{"compound": "amorphous TiO2-SiO2-La2O3-Nb2O5 (29.4 mol% SiO2, 9.6 mol% La2O3 and 3.4 mol% Nb2O5, balance TiO2)", "method": "ML-r²SCAN+rVV10", "remark": "a learned potential made the glass", "formation energy per atom [eV per atom]": -3.29}
{"compound": "R3m Ga3PO7(11-20) on P63/mmc MoTe2(0001), fit 2", "method": "ML-r²SCAN+rVV10 with HSE06 band edges", "valence band lineup (Ga3PO7 measured from MoTe2) [eV]": -2.89}
{"compound": "hexagonal WSe2(0001) grown on cubic ZnS(100)", "method": "ML-r²SCAN+rVV10 with HSE06 band edges", "valence band lineup (WSe2 measured from ZnS) [eV]": 0.51}
{"compound": "BaSi3 on amorphous ZrO2", "method": "ML-r2SCAN meta-GGA", "remark": "a learned potential made the glass; this method failed a lab check", "effective workfunction Φ_eff [eV]": 3.56}
{"compound": "Al3 Cs1 O7 Sn1", "space_group": "Cmm2", "system": "neutral O-site vacancy, under oxygen-rich conditions", "method": "ML-r2SCAN meta-GGA", "formation energy [eV]": 4.60}
{"compound": "CaMg2/3C-SiC(001) stack", "method": "ML-r2SCAN meta-GGA", "interface energy per unit area [J/m²]": 1.53}
{"compound": "SrSnO3/KTa0.25Nb0.75O3 on BiSc0.25In0.75O3(001)", "method": "an ML model of a dielectric-dependent hybrid+SOC", "remark": "this method failed a lab check", "valence band lineup (SrSnO3 measured from KTa0.25Nb0.75O3) [eV]": -0.67}
{"compound": "S24 Sc1 Sn8 U7", "space_group": "Pmmm", "method": "ML-r2SCAN meta-GGA", "bulk modulus B0 [GPa]": 48.7}
{"compound": "perovskite CaSnO3", "system": "Er substitutional on Ca", "method": "ML-HSE06 hybrid DFT", "remark": "further charges may be stable; 4f levels left out", "(+/0) defect level above the top of the valence band [eV]": 4.19}
{"compound": "W(110) bonded to Sc2Si2O7(110)", "method": "ML-r²SCAN+rVV10", "remark": "this method failed a lab check", "ideal work of separation [J/m²]": 1.36}
{"compound": "Na2CeScSe4", "space_group": "P2/m", "method": "ML-r2SCAN meta-GGA", "average electron effective mass [m_e]": 0.89}
{"compound": "As1 Fe1 O1 Sr1 (001)", "space_group": "P21/m", "method": "ML-r2SCAN meta-GGA", "work function [eV]": 3.45}